Approximate values from a learned model for materials that may not exist:

ML-DFT (r2SCAN) predicts that CaMg3SiN4 (I41/a) has an electronic dielectric constant of 4.63.